Predictions of a model fitted to DFT (not calculations)

ML-hybrid DFT (HSE06) run on GaBe₂LiS₄ (space group I4̄2m) finished: predicted band gap = 4.08 eV
ML-DFT (r2SCAN) run on Ag₂Te₃O₈ (space group P2₁/c) finished: formation energy = -0.81 eV/atom
ML-DFT (r2SCAN) run on Hf3Ni4As4 (space group Fmm2) finished: predicted band gap = 0.00 eV
ML-r2SCAN+rVV10 run on (2 1 0) BeCs₂Br₄ surface (space group Pnma) finished: surface energy = 0.20 J/m2
ML-r2SCAN+D3 run on non-crystalline Si₅₀Te₃₅S₁₅ (remark: a learned potential made the glass) finished: formation energy = -0.10 eV/atom
ML-r2SCAN+rVV10 run on (1 1 1̄) Rb₃SbTe₃ surface (space group C2/c) finished: surface energy = 0.23 J/m2
ML-DFT (r2SCAN) run on C₁₀H₂₄ClGaN₂O₂ (space group P1̄) finished: electronic permittivity by r2SCAN = 2.40
ML-DFT (r2SCAN) run on stack with a mixed oxide of gallium (50%) and indium (50%) between amorphous SiO₂ and amorphous HfO₂ (remark: a learned potential made the glass; this method failed a lab check; the HfO2 is largely crystalline) finished: threshold shift = -0.037 V
ML-DFT (r2SCAN) run on TaInCaHgO₆ (space group R3) finished: predicted band gap = 2.56 eV
ML-r2SCAN with HSE06 band edges run on AlN(101̄0)/TiSb₂ interface (remark: this method failed a lab check) finished: electron barrier = 2.24 eV
ML-r2SCAN+rVV10 with HSE06 band edges run on rhombohedral RbSmO₂(101̄1)/trigonal Pd₃P₂S₈(0001) heterointerface (remark: 4f levels left out) finished: valence offset (film less substrate) = 1.11 eV
ML-r2SCAN+rVV10 run on HfC(110)–TiAl(101) interface (remark: this method failed a lab check) finished: work of separation = 4.51 J/m²
ML-DFT (r2SCAN) run on Gd₁₅YO₂₄ (space group Pm) finished: electronic permittivity by r2SCAN = 4.03
ML-r2SCAN+rVV10 with HSE06 band edges run on orthorhombic Co₂Si(101) on a MoSi2-type OsAl₂(101) substrate (remark: this method failed a lab check) finished: electron barrier = 0.80 eV
ML-hybrid DFT (HSE06) run on (2 1 1) titanium pyrophosphate surface (space group I4₁/acd), from the bulk band edges finished: ionization energy = 10.41 eV
ML-r2SCAN+U run on Na₃SmMg₃O₁₅As₃ (space group P6₃/m) finished: mean electron effective mass = 7.1 m_e